Approximate values from a learned model for materials that may not exist.

At the ML-HSE06 level, the double perovskite Sr₂ZnWO₆ (101̄) surface in P2₁/c, #14 (from the bulk band edges) shows an ionization potential (IP) of 7.39 eV.
At the ML-HSE06 level, the monoclinic Cs₃BAs₂ (111̄) surface in C2/c, #15 (from the bulk band edges) shows an ionization potential (IP) of 2.98 eV.
At the ML-HSE06 level, the monoclinic NaUTiO₅ (111̄) surface in C2/c, #15 (from the bulk band edges) shows an ionization potential (IP) of 6.33 eV.
According to ML-r²SCAN+U, the tetragonal TiO₂ (101) surface in P4₂/mmc, #131 (from the bulk band edges) has an ionization potential (IP) of 7.35 eV.
At the ML-r²SCAN level, the monoclinic Rb₅Sr₂RuClO₈ (010) surface in Cm, #8 (from the bulk band edges) shows an ionization potential (IP) of 2.98 eV.
At the ML-HSE06 level, the orthorhombic Ba₂CaSb₂ (011) surface in Ibam, #72 (from the bulk band edges) shows an ionization potential (IP) of 3.32 eV.
At the ML-r²SCAN level, the (102) surface of Sr2GeO4 in Fddd (from the bulk band edges) shows an ionization potential (IP) of 6.00 eV.
According to ML-HSE06, the monoclinic Ho₂Te₄O₁₁ (100) surface in Cm, #8 (from the bulk band edges) (remark: 4f levels left out) has an ionization potential (IP) of 6.83 eV.
According to ML-r²SCAN+rVV10, the hexagonal WMo₃Se₈ (101̄1) surface in P6̄m2, #187 (from the bulk band edges) has an ionization potential (IP) of 5.12 eV.
According to ML-HSE06, the cubic Ca₃NF₃ (210) surface in Pm3̄m, #221 (from the bulk band edges) has an ionization potential (IP) of 3.63 eV.
At the ML-HSE06 level, the tetragonal BaS₃ (101) surface in P4̄2₁m, #113 (from the bulk band edges) shows an ionization potential (IP) of 5.08 eV.
At the ML-HSE06 level, the (0001) surface of HgMo2Te4 in P-6m2 (from the bulk band edges) shows an ionization potential (IP) of 5.06 eV.
According to ML-HSE06, the orthorhombic B₂O₃ (010) surface in Cmc2₁, #36 (from the bulk band edges) has an ionization potential (IP) of 9.20 eV.
At the ML-HSE06 level, the tetragonal Al₄SnSb₂Se (101) surface in I4̄2m, #121 (from the bulk band edges) shows an ionization potential (IP) of 5.12 eV.
According to ML-HSE06, the monoclinic In₂HfF₆ (101̄) surface in C2/m, #12 (from the bulk band edges) has an ionization potential (IP) of 5.75 eV.
At the ML-HSE06 level, the cubic Sr₂ZnTeO₆ (110) surface in Fm3̄m, #225 (from the bulk band edges) shows an ionization potential (IP) of 7.70 eV.
According to ML-r²SCAN, the (10-10) surface of La3NiFeS7 in P63 (from the bulk band edges) has an ionization potential (IP) of 5.38 eV.
At the ML-r²SCAN level, the rhombohedral Y₂CSe (101̄7) surface in R3m, #160 (from the bulk band edges) shows an ionization potential (IP) of 3.98 eV.
At the ML-HSE06 level, the tetragonal SrZnAsF (100) surface in P4/nmm, #129 (from the bulk band edges) shows an ionization potential (IP) of 3.88 eV.
According to ML-r²SCAN, the triclinic Ba₂ZnGa₆O₁₂ (001) surface in P1, #1 (from the bulk band edges) has an ionization potential (IP) of 6.26 eV.
According to ML-r²SCAN+rVV10, the (001) surface of CdIn2SnAs4 in I-42m (from the bulk band edges) has an ionization potential (IP) of 4.79 eV.
At the ML-HSE06 level, the monoclinic Cs₄RbSiBiAs₂ (210) surface in P2₁/m, #11 (from the bulk band edges) shows an ionization potential (IP) of 2.13 eV.
At the ML-HSE06 level, the (112̄0) face of hexagonal Dy₃WO₆(BO₃) in P6₃, #173 (from the bulk band edges) (remark: 4f levels left out) shows an ionization potential (IP) of 6.57 eV.
According to ML-HSE06, the rhombohedral Y₃ScO₆ (213̄4) surface in R3̄, #148 (from the bulk band edges) has an ionization potential (IP) of 6.14 eV.
At the ML-r²SCAN+U level, the orthorhombic CuSiO₃ (010) surface in Pmc2₁, #26 (from the bulk band edges) shows an ionization potential (IP) of 7.39 eV.
According to ML-r²SCAN, the triclinic Ba₃Si₂B₆O₁₆ (011) surface in P1̄, #2 (from the bulk band edges) has an ionization potential (IP) of 6.69 eV.
According to ML-r²SCAN+rVV10, the (01-18) surface of Pb4ScTa3O13 in R3m (from the bulk band edges) has an ionization potential (IP) of 5.82 eV.
At the ML-HSE06 level, the (010) surface of C18H18N2S2 in Cc (from the bulk band edges) shows an ionization potential (IP) of 5.61 eV.
At the ML-r²SCAN+rVV10 level, the monoclinic MgPdO₃ (131) surface in C2/m, #12 (from the bulk band edges) shows an ionization potential (IP) of 6.54 eV.
At the ML-r²SCAN+rVV10 level, the (201) surface of Sr3BiP in Pnma (from the bulk band edges) shows an ionization potential (IP) of 3.07 eV.
At the ML-r²SCAN level, the monoclinic C₁₃H₁₅ClN₂O (101̄) surface in P2₁, #4 (from the bulk band edges) shows an ionization potential (IP) of 5.70 eV.
According to ML-r²SCAN+rVV10, the monoclinic TlNdGeS₄ (111̄) surface in P2₁, #4 (from the bulk band edges) (remark: 4f levels left out) has an ionization potential (IP) of 5.79 eV.